{"compound": "tetragonal Sc₅Co₂AgIr₄", "space_group": "P4/mmm", "method": "ML-r²SCAN", "D(E_F) [per eV per atom]": 0.293}
{"compound": "hexagonal AlSbO₃", "space_group": "P6₃22", "method": "ML-r²SCAN", "E-modulus [GPa]": 80}
{"compound": "tetragonal Sr₂MnSe₂F₂", "space_group": "P4̄m2", "method": "ML-r²SCAN", "hole DOS mass m_dh [mₑ]": 5.5}
{"compound": "GdRh2Ga", "space_group": "Pnma", "method": "ML-r²SCAN", "net magnetization [T]": 1.212}
{"compound": "tetragonal Y₂Zn", "space_group": "I4/mcm", "method": "ML-r²SCAN", "resistivity–mean free path product along the worst axis [×10⁻¹⁶ Ω m²]": 30.4}
{"compound": "orthorhombic BaFeOTe", "space_group": "Pnma", "method": "ML-HSE06", "predicted minimum direct band gap with spin-orbit coupling [eV]": 2.36}
{"compound": "cubic Rb₂ReBr₆", "space_group": "Fm3̄m", "system": "at 300 K", "method": "ML-r2SCAN+rVV10", "thermal-conductivity-weighted median phonon lifetime [ps]": 4.6}
{"compound": "tetragonal FrEuSb", "space_group": "P4/nmm", "method": "ML-r2SCAN+rVV10", "electron effective mass along c [mₑ]": 0.58}
{"compound": "orthorhombic Sc₃GaS₂", "space_group": "Immm", "method": "ML-r²SCAN", "ε″ (interband, 3 eV)": 8.4}
{"compound": "rhombohedral Ba₂SrZr₂Zn₁₈Ag", "space_group": "R3̄m", "method": "ML-r²SCAN", "plasmonic quality factor −ε_1/ε_2 at 633 nm": 0.13}
{"compound": "LaIr3B2", "space_group": "P6/mmm", "method": "ML-r²SCAN", "solar absorptivity of the opaque material [%]": 45.6}
{"compound": "monoclinic AuCuB", "space_group": "Cm", "method": "ML-r²SCAN", "ħω_p,min [eV]": 3.43}
{"compound": "tetragonal BaNi₂PtBi", "space_group": "I4mm", "method": "ML-r²SCAN", "solar absorptivity of the opaque material [%]": 47.5}
{"compound": "monoclinic NaEr(SO₄)₂", "space_group": "P2₁/m", "method": "ML-r²SCAN", "frequency of the strongest IR mode [cm^-1]": 1085}
{"compound": "monoclinic MnSnBi₈Pd₆Au₂", "space_group": "Cm", "method": "ML-r²SCAN", "resistivity–mean free path product along the worst axis [×10⁻¹⁶ Ω m²]": 26.8}
{"compound": "tetragonal Mg₃HfPt₁₂", "space_group": "P4/mmm", "method": "ML-r²SCAN", "plasmonic quality factor −ε_1/ε_2 at 633 nm": 0.00}